# Output of a DFT surrogate for materials that may not exist

- PbPa₂SnO₈ (space group Cmmm, no. 65): ML-r2SCAN+U electron effective mass m* 3.3 m₀
- AgMgInSe3 (space group P-4): ML-r2SCAN+rVV10 electron effective mass m* 0.149 m₀